Surrogate-model predictions

{"formula": "SmRh (110) (Pm-3m) on a RbBr (100) (Fm-3m) substrate", "xc": "ML-r2SCAN+rVV10", "remark": "this method failed a lab check: work of separation", "work of separation [J/m²]": 0.5}
{"formula": "Ba2CaWO6 (112) (I4/m) on a CuInSe2 (110) (I-42d) substrate", "xc": "ML-r2SCAN+rVV10", "work of separation [J/m²]": 0.77}
{"formula": "Si (110) (Fd-3m) on a SrBi2O4 (100) (C2/m) substrate", "xc": "ML-r2SCAN+rVV10", "work of separation [J/m²]": 0.37}
{"formula": "Cmcm CrB(111) on Fm-3m CdF2(111)", "xc": "ML-r2SCAN+rVV10", "remark": "this method failed a lab check: work of separation", "work of separation [J/m²]": 0.91}
{"formula": "Ti6O (0001) (P-31c) on a CuI (111)B (F-43m) substrate", "xc": "ML-r2SCAN+rVV10", "remark": "this method failed a lab check: work of separation", "work of separation [J/m²]": 2.09}
{"formula": "P63/mcm Zr5Ge3(0001) on R-3c Al2O3(0001)", "xc": "ML-r2SCAN+rVV10", "remark": "this method failed a lab check: work of separation", "work of separation [J/m²]": 2.6}
{"formula": "Pm-3m MgPd(100) on P63/mmc Ru(0001)", "xc": "ML-r2SCAN+rVV10", "work of separation [J/m²]": 3.45}
{"formula": "CuPd (110) deposited on LaOBr (001)", "xc": "ML-r2SCAN+rVV10", "remark": "this method failed a lab check: a work of adhesion's change between two substrates", "work of separation [J/m²]": 0.58}
{"formula": "CoSi (110) (P2_13) on an AcOBr (001) (P4/nmm) substrate", "xc": "ML-r2SCAN+rVV10", "remark": "this method failed a lab check: work of separation", "work of separation [J/m²]": 0.24}
{"formula": "Co2FeSi (111) (Fm-3m) on a Pd (110) (Fm-3m) substrate", "xc": "ML-r2SCAN+rVV10", "work of separation [J/m²]": 4.52}
{"formula": "Nb2B3 (010) (Cmcm) on a Pd3S (001) (Cmcm) substrate", "xc": "ML-r2SCAN+rVV10", "work of separation [J/m²]": 3.98}
{"formula": "Li (110) (Im-3m) on a Li2PdO2 (011) (Immm) substrate", "xc": "ML-r2SCAN+rVV10", "remark": "this method failed a lab check: work of separation", "work of separation [J/m²]": 1.1}
{"formula": "TaN (100) (Fm-3m) on a SnSe (010) (Cmcm) substrate", "xc": "ML-r2SCAN+rVV10", "remark": "this method failed a lab check: work of separation", "work of separation [J/m²]": 1.39}
{"formula": "CdSiAs2 (110) (I-42d) on an AgAlS2 (110) (I-42d) substrate", "xc": "ML-r2SCAN+rVV10", "work of separation [J/m²]": 0.71}
{"formula": "NbTe4 (100) (P4/mcc) on a ScNi2 (110) (Fd-3m) substrate", "xc": "ML-r2SCAN+rVV10", "work of separation [J/m²]": 2.31}
{"formula": "Th (111) (Fm-3m) on a LaYO3 (100) (Pnma) substrate", "xc": "ML-r2SCAN+rVV10", "remark": "this method failed a lab check: work of separation", "work of separation [J/m²]": 1.52}
{"formula": "NbIr3 (100) (Pm-3m) on a HfSe2 (0001) (P-3m1) substrate", "xc": "ML-r2SCAN+rVV10", "remark": "this method failed a lab check: work of separation", "work of separation [J/m²]": 1.41}
{"formula": "Ti6O (10-10) (P-31c) on a MoP2 (010) (Cmc2_1) substrate", "xc": "ML-r2SCAN+rVV10", "work of separation [J/m²]": 4.98}
{"formula": "Pd7Se4 (010) (P2_12_12) on an Ag2BaSnS4 (010) (I222) substrate", "xc": "ML-r2SCAN+rVV10", "remark": "this method failed a lab check: work of separation", "work of separation [J/m²]": 1.02}
{"formula": "Ni3N (10-11) (P6_322) on a BaNbO3 (100) (Pm-3m) substrate", "xc": "ML-r2SCAN+rVV10", "work of separation [J/m²]": 2.93}
{"formula": "Im-3m Li(100) on R-3m HgIn(10-14)", "xc": "ML-r2SCAN+rVV10", "work of separation [J/m²]": 1.8}
{"formula": "Ni3Ge (111) (Pm-3m) on a LaPd3 (111) (Pm-3m) substrate", "xc": "ML-r2SCAN+rVV10", "work of separation [J/m²]": 2.93}
{"formula": "PtTe2 (0001) (P-3m1) on a Co2Si (001) (Pnma) substrate", "xc": "ML-r2SCAN+rVV10", "work of separation [J/m²]": 1.63}
{"formula": "I4/mmm Y2BiO2(101) on Fm-3m Co2FeSi(111)", "xc": "ML-r2SCAN+rVV10", "work of separation [J/m²]": 2.46}